# Properties predicted by machine learning for real and hypothetical materials

With ML-hybrid DFT (HSE06), we obtain for Cs3KNp2Se6 (C2/m) a predicted band gap of 2.08 eV. With ML-hybrid DFT (HSE06), we obtain for Ba15Pu3Zr6Zn4O37 (P21) a predicted band gap of 3.19 eV. With ML-hybrid DFT (HSE06), we obtain for Ca2CoPtN (P4/mmm) a predicted band gap of 0.00 eV. With ML-G0W0 with spin-orbit coupling, we obtain for MgGeTe2 (R-3m) a predicted band gap of 0.63 eV. Calculations on Cd3AsI3 (Pm) with ML-hybrid DFT (HSE06) yield a predicted band gap of 1.88 eV. With ML-hybrid DFT (HSE06), we obtain for Cd3Sb2S (P-6m2) a predicted band gap of 0.00 eV. Calculations on Ag2Cd2SbP (R3m) with ML-hybrid DFT (HSE06) yield a predicted band gap of 0.00 eV. Calculations on CuAlBPN4 (I-4) with ML-DD-r2SCANH with spin-orbit coupling yield a predicted band gap of 4.03 eV. With ML-hybrid DFT (HSE06), we obtain for KCu(NH2)2F (C2/c) a predicted band gap of 3.63 eV. With ML-HSE06+D3, we obtain for Cd2AsBr (I-42d) a predicted band gap of 1.42 eV. With ML-hybrid DFT (HSE06), we obtain for Ba2YPaSb4 (P2/m) a predicted band gap of 0.28 eV. Calculations on RbLiThB6Cl18 (I-42d) with ML-hybrid DFT (HSE06) yield a predicted band gap of 4.27 eV. Calculations on MgCoNiRh2 (I-4m2) with ML-hybrid DFT (HSE06) yield a predicted band gap of 0.00 eV. Calculations on Mg3AgAlAs2Se2 (P2/m) with ML-hybrid DFT (HSE06) yield a predicted band gap of 1.21 eV. With ML-hybrid DFT (HSE06), we obtain for Y2ScSb3 (C2/m) a predicted band gap of 0.00 eV. Calculations on Ba6Ra4Re6Pt4O37 (P-42m) with ML-hybrid DFT (HSE06) yield a predicted band gap of 1.07 eV.